Output of a DFT surrogate for real and hypothetical materials

At the ML-r²SCAN level, amorphous SiO2/HfO2 with an oxide layer of U, at 10.9×10¹⁴ cations/cm² (remark: a learned potential made the glass; this method failed a lab check; the HfO2 is largely crystalline) shows a shift in threshold voltage of -0.257 V.
At the ML-r2SCAN+rVV10 level, P63/mmc Mo2GaC(0001) on I4/mmm NbGa3(001) (remark: this method failed a lab check) shows a W_sep of 4.78 J/m².
At the ML-r²SCAN level, Na4Cu2Sn3PdO12 (space group P21/c) shows a m_h of 6.2 mₑ.
At the ML-r²SCAN level, Y4Cd4Ag4SbAs7 (space group P21) shows an electronic part of the relative permittivity at the r²SCAN level of 16.2.